Machine-learning estimates, not calculations

- diamond-cubic carbon, O_i migration, q=+2: ML-estimated HSE migration barrier 4.13 eV
- monoclinic hafnium dioxide, Co_i migration, q=+3: ML-estimated r²SCAN migration barrier 3.67 eV
- 3C-carborundum, migration of the Li_Si–Va_Si pair, q=+1: ML-predicted r²SCAN migration barrier 4.46 eV
- corundum aluminium oxide, Pt_i migration, q=+4: ML-estimated r²SCAN migration barrier 4.19 eV
- BeO (P63mc), As migration by the vacancy mechanism, wurtzite, on O's site, paired with a vacancy of O, charge -1: ML-estimated r²SCAN migration barrier 5.04 eV
- wurtzite gallium(III) nitride, Mn_i migration, q=+4: ML-predicted r²SCAN migration barrier 1.74 eV
- C54 titanium disilicide, migration of the Be_Ti–Va_Ti pair: ML-r²SCAN migration barrier 3.37 eV
- diamond-cubic germanium, Hf_i migration, q=+1: surrogate r²SCAN migration barrier 2 eV
- hexagonal boron nitride, Cr_i migration, q=+3: ML-estimated r²SCAN migration barrier 0.91 eV
- fluorite-type calcium difluoride, migration of the Nb_Ca–Va_Ca pair, q=+1: surrogate HSE migration barrier 2.91 eV
- zircon-type hafnium orthosilicate, Ru_i migration, q=+3: ML-r²SCAN migration barrier 1.37 eV
- wurtzite zinc(II) oxide, B_i migration, q=+1: estimated r²SCAN migration barrier 1.15 eV
- rutile stannic oxide, interstitial vanadium diffusion, q=+1: surrogate r²SCAN migration barrier 0.92 eV
- NiSi2 (Fm-3m), Ag migration by the vacancy mechanism, fluorite-type, on Ni's site, paired with a vacancy of Ni: ML-predicted r²SCAN migration barrier 3.39 eV
- zincblende boron monoarsenide, migration of the Zr_B–Va_B pair, q=+1: ML-estimated r²SCAN migration barrier 3.78 eV
- rhombohedral lithium metatantalate, Bi_i migration, q=+3: estimated r²SCAN migration barrier 2.19 eV